Estimates from a network trained on simulations for real and hypothetical materials (not simulated directly)

CaLa4Zn5 (space group P4/mmm) by ML-r²SCAN => free-carrier plasma frequency 3.54 eV
Fr4K3LiPb4F24 (space group P4) by ML-PBE0 => predicted VBM–CBM gap 5.97 eV
Nb2AlC(10-10) (P6_3/mmc)/potassium tantalate (110) (Pm-3m) by ML-r²SCAN+rVV10 with HSE06 band edges (remark: this method failed a lab check) => n-type barrier height -0.27 eV
RbK4Np3O12 (space group Im-3m) by ML-HSE06 => predicted VBM–CBM gap 2.97 eV